Estimates, from a fitted model

Table. ML-estimated temperature of fusion [K].
MnNiF4 = 1280
KNdTa3Se10 = 1377
AsCBr7 = 287
In2CuSnSe3 = 893
Dy3TlWO9 = 1912
SmSeBr = 1447
K3TbI6 (Fm-3m) = 913
AgTlF2 = 684
Na3TlCl6 = 665
Ni3Tm2Se2 = 1530
Yb3EuF12 = 1436
Ni0.7Rh0.3 = 1659
Na0.1Sr0.8La0.05TiBi0.05O3 = 1916
CdB2Au2Cl14 = 388
NaLaO2 (R-3m) = 2026
BaTe2Al9 = 1314
FeBi2O4 = 1196
V9MoW5 = 2332
Pb6Br4O2 = 748
AlS = 1374
Zr2O5 = 2351
MgZr2 (I4/mmm) = 1444
PbI4 = 518
Ge2O = 903
Cs3Al3B2Cl18 = 438
Al2V = 1702
GeO = 1023
SmGa = 1530
Si2Au = 1078
SbBr5 = 317
I6Cl4Se2 = 377
Ce26Ru8Sn9 = 1209